RbBa23Sr8O32 in P4/mmm | ML-PBEsol | predicted band gap 0.00 eV
Al7O2F17 in Cc | ML-GW (G₀W₀@r²SCAN) | predicted band gap 10.12 eV
InxGa1−xAs (x = 0.9375)/AlxGa1−xSb (x = 0.625) heterojunction, coherently strained to (110)-oriented In0.5Al0.5Sb | ML-HSE06 with spin–orbit coupling (remark: this method failed a lab check) | valence band offset ΔEv (positive if lower in Al0.625Ga0.375Sb) -0.22 eV
Fe2ZnIr in Fm-3m, (110) surface | ML-RPBE | O adsorption energy (RPBE) -0.23 eV